Learned estimates of DFT results for possibly hypothetical materials:

1. B2CaPt7Sr2 (space group R-3m): ML-r2SCAN meta-GGA D(E_F) with spin-orbit interaction 0.177 per eV per atom
2. BaGeZn2 (space group Cmcm): ML-r2SCAN meta-GGA plasma frequency along the direction where it is lowest 2.29 eV